Within ML-r2SCAN meta-GGA, the PtBi/AlGaN<sub>2</sub>(000-1) contact is found to have an interfacial energy per unit area (γ<sub>int</sub>) of 2.05 J/m2.